According to ML-r2SCAN+rVV10 with HSE06 band edges, TiO2(100) [P42/mnm] covered by Si3Ge(110) [P-4m2] [diamond structure (100)] has a valence-band edge of Si3Ge above that of TiO2 of 2.73 eV.